Surrogate-model predictions

At the estimated r2SCAN+rVV10 level, V6Si5(110) grown on monoclinic MoO2(10-1) shows a separation work of 2.5 J m-2. At the estimated r2SCAN+rVV10 level, hexagonal GaN(11-20) grown on CuAlS2(110) shows a separation work of 0.68 J m-2. At the estimated r2SCAN+rVV10 level, FeCo(110) grown on RuSi(100) (remark: this method failed a lab check: work of separation) shows a separation work of 3.73 J m-2. At the estimated r2SCAN+rVV10 level, HfN(100) grown on Co2Al9(001) shows a separation work of 2.68 J m-2. At the estimated r2SCAN+rVV10 level, a Hf(0001) coating on Zr-terminated ZrB2(0001) (remark: this method has passed no lab check, and failed one on pairs that react) shows an ideal work of separation (W_sep) of 3.91 J m-2. At the estimated r2SCAN+rVV10 level, NbC(100) grown on Co2FeAl(100) shows a separation work of 3.22 J m-2. At the estimated r2SCAN+rVV10 level, ZrTe3(10-1) grown on AlB2(0001) shows a separation work of 0.99 J m-2. According to estimated r2SCAN+rVV10, InSe(0001) [P-6m2] grown on Sb2TeSe2(0001) has a separation work of 0.28 J m-2. According to estimated r2SCAN+rVV10, Cd(10-11) grown on InN(11-20) (remark: this method failed a lab check: work of separation) has a separation work of 1.5 J m-2. According to estimated r2SCAN+rVV10, Lu2Si2O7(010) grown on MgF2(101) has a separation work of 0.92 J m-2. At the estimated r2SCAN+rVV10 level, a Fe(110) coating on corundum-type Ga2O3(11−20) (remark: this method failed a lab check: a work of adhesion's change between two substrates) shows an ideal work of separation (W_sep) of 2.15 J m-2. According to estimated r2SCAN+rVV10, cubic HfO2(110) grown on Ca3BiN(110) has a separation work of 1.26 J m-2. At the estimated r2SCAN+rVV10 level, Ir4Si5(10-1) grown on Dy(0001) shows a separation work of 3.86 J m-2. According to estimated r2SCAN+rVV10, a RuAl(110) coating on TaN-terminated Ta2N(−12−11) (remark: this method has passed no lab check, and failed one on pairs that react) has an ideal work of separation (W_sep) of 4.39 J m-2. At the estimated r2SCAN+rVV10 level, Re(10-10) grown on HfS2(0001) (remark: this method failed a lab check: work of separation) shows a separation work of 1.55 J m-2. At the estimated r2SCAN+rVV10 level, TiSi(210) grown on K2UO4(001) (remark: this method failed a lab check: work of separation) shows a separation work of 0.8 J m-2.